Q: What does ML-r2SCAN with HSE06's shift give for glassy W-Ta-Ba-Y-O (cation ratio W:Ta:Ba:Y = 45:28:17:10) (remark: a learned potential made the glass; this method failed a lab check)?
A: The estimated Tauc gap is 4.42 eV.

Task: estimate the ML-r2SCAN+rVV10 with HSE06 band edges result for the cubic copper(I) iodide (100)/cubic magnesium selenide (100) heterojunction.
Answer: valence offset (film less substrate) 0.96 eV

Task: estimate the ML-r²SCAN result for Ba₄Hf₃In₃Ag₈Au₂ [Cm, no. 8].
Answer: plasma frequency 2.27 eV

Q: What does ML-r2SCAN, quasi-harmonic to first order give for rhombohedral perovskite CrLaO₃?
A: The mean linear thermal expansion at 300 K by r2SCAN is 7.9 10⁻⁶/K.

Q: What does ML-r2SCAN+rVV10 with HSE06 band edges give for tetragonal Ba₄Sb₂O(101) with a B2 HoMg(111) overlayer (remark: this method failed a lab check; 4f levels left out)?
A: The electron barrier is -0.15 eV.

Q: What does ML-r2SCAN+rVV10 with HSE06 band edges give for the niobium nitride (100)/tin selenide monolayer contact (remark: this method failed a lab check)?
A: The electron barrier is 0.33 eV.

Task: estimate the ML model of a dielectric-dependent hybrid + SOC result for the Sr₀.₅Pb₀.₅Hf₀.₅Ti₀.₅O₃/La₀.₅Y₀.₅Sc₀.₅Lu₀.₅O₃ heterojunction on BiAl₀.₇₅Lu₀.₂₅O₃(001) (remark: this method failed a lab check).
Answer: electron barrier from the first layer into the second 2.56 eV

Q: What does ML-r²SCAN give for the (010) face of Sc₄NTe₃ [Cmmm, no. 65]?
A: The work function is 3.46 eV.

Task: estimate the ML-r2SCAN+rVV10 with HSE06 band edges result for Pmc21 InGaN2(010) [wurtzite (10-10)] on P4/nmm CaHCl(001).
Answer: valence offset (film less substrate) 1.59 eV

Q: What does ML-r²SCAN give for the barium palladium sulfide BaPd₂S₃ [P4₁2₁2, no. 92]?
A: The shear modulus is 14.8 GPa.

Task: estimate the ML-r²SCAN result for the point defect V_Ni⁰ in ScZrNi intermetallic [Cm, no. 8] (Ni-rich).
Answer: formation energy 1.58 eV

Task: estimate the ML-r2SCAN+rVV10 result for 2L-Nb₃NiI₇ (remark: this method failed a lab check).
Answer: work of separation 0.251 J/m²